Within ML-r2SCAN+rVV10, amorphous Hf69Mg16Ta15 oxide (remark: a learned potential made the glass) is found to have a ΔEf of -3.53 eV/atom.
amorphous In11Ge19Se70 was studied in ML-r2SCAN+rVV10 (remark: a learned potential made the glass), where its ΔEf equals -0.25 eV/atom.